Estimates from a network trained on simulations for known or invented materials (not simulated directly)

Hg₂TaF₆ [Cmmm]
functional: ML-r2SCAN+rVV10
bulk elastic modulus: 33 GPa

Sr2ZnAl [R3m]
functional: ML-r2SCAN meta-GGA
bulk elastic modulus: 22 GPa

Rb2Sr2O3 [I213]
functional: ML-r2SCAN+rVV10
bulk elastic modulus: 35 GPa

Rb₂Ni₃F₈ [C2/m]
functional: ML-r2SCAN+U
bulk elastic modulus: 46 GPa

Ir₁₂Rh₃Pt [Im3̄m]
functional: ML-r2SCAN meta-GGA
bulk elastic modulus: 356 GPa

CrAs [F4̄3m]
functional: ML-r2SCAN meta-GGA
bulk elastic modulus: 66 GPa

CsGdF₄ [Pnma]
functional: ML-r2SCAN meta-GGA
bulk elastic modulus: 51 GPa

RbCu₂PSe₄ [P3₁21]
functional: ML-r2SCAN meta-GGA
bulk elastic modulus: 41 GPa